Read every value below as a machine-learned estimate of what the stated method would give, not as a calculation or measurement. Some random noise has been added.

The surrogate HSE06 data give the pair dissociation energy (energy needed to split the neutral pair into isolated neutral defects) for the nearest-neighbour pair of a single Nb adatom and the Bi-on-Mo substitution in monolayer molybdenum ditelluride as 2.0 eV.
In this work, the E_bind (neutral pair from neutral constituents, > 0 is attractive) for bromine on the germanium site next to an interstitial zirconium atom (Br_Ge–Zrᵢ) in zinc-blende Si₀.₅Ge₀.₅ (an ordered alloy) at the surrogate HSE06 level is about 2.42 eV.
In surrogate r2SCAN, the segregation energy (dopant energy at the best interface site minus that inside the semiconductor) associated with the F_i defect at an interface site in the Sr₅Ge₃/silicon (110) stack (remark: an idealized interface) is -4.45 eV.
For strontium on silicon (001) with the Sn-on-Si substitution at the interface (remark: an idealized interface), the surrogate r2SCAN interface segregation energy is -1.3 eV.
The interfacial segregation energy (energy at the preferred interface site, taking the semiconductor interior as zero) obtained with surrogate r2SCAN for S at an interstitial site at the boundary between silicon (001) and a film of copper dialuminide (remark: an idealized interface) is about -2.3 eV.
